# Surrogate-model predictions for possibly hypothetical materials (not simulated directly)

ML-r2SCAN+rVV10 run on Y₈GeTe₃Se₃ [R3̄m], (Ge_Te + Te_Ge) defect complex, charge: 0 finished: antisite pair formation energy (nearby sites) = 0.20 eV
ML-r²SCAN run on CuPdSe₄ (copper palladium selenide) [C2/m], (Pd_Cu + Cu_Pd) defect complex, charge: 0 finished: antisite pair formation energy (nearby sites) = 0.42 eV
ML-r²SCAN run on Fe-Ta compound Fe₃Ta [Fm3̄m], (Ta_Fe + Fe_Ta) defect complex, charge: 0 finished: antisite pair formation energy (nearby sites) = 0.36 eV
ML-r2SCAN+rVV10 run on PdO₂ (palladium oxide) [Pbca], (Pd_O + O_Pd) defect complex, charge: 0 finished: antisite pair formation energy (nearby sites) = 5.32 eV
ML-r²SCAN run on BaTaCoAsO7 [P-1], As and Ta on each other's sites, charge: 0 finished: antisite pair formation energy (nearby sites) = 0.73 eV
ML-r²SCAN run on C₄N₄S₃ [Pbcn], (S_N + N_S) defect complex, charge: 0 finished: antisite pair formation energy (nearby sites) = 1.60 eV
ML-r²SCAN run on Nb3Rh [Pm-3n], Nb and Rh on each other's sites, charge: 0 finished: antisite pair formation energy (nearby sites) = 1.09 eV
ML-r2SCAN+U run on AlRuVO₅ (aluminum ruthenium vanadium oxide) [P2₁/c], (Ru_Al + Al_Ru) defect complex, charge: 0 finished: antisite pair formation energy (nearby sites) = 1.27 eV
ML-r2SCAN+rVV10 run on ordered Ga₀.₇₅Al₀.₂₅Sb [I4̄2m], (Al_Ga + Ga_Al) defect complex, charge: 0 finished: antisite pair formation energy (nearby sites) = 0.01 eV
ML-r²SCAN run on Y₅Mg₂BeBi₃O₁₅ [Im3̄m], (Bi_Y + Y_Bi) defect complex, charge: 0 finished: antisite pair formation energy (nearby sites) = 0.77 eV
ML-r²SCAN run on Ba₄La₂RuMnO₁₂ [C2/m], (Ru_Mn + Mn_Ru) defect complex, charge: 0 finished: antisite pair formation energy (nearby sites) = -0.09 eV
ML-r²SCAN run on TaTiV₂Se (tantalum titanium vanadium selenide) [P2/m], (Ta_Ti + Ti_Ta) defect complex, charge: 0 finished: antisite pair formation energy (nearby sites) = 0.05 eV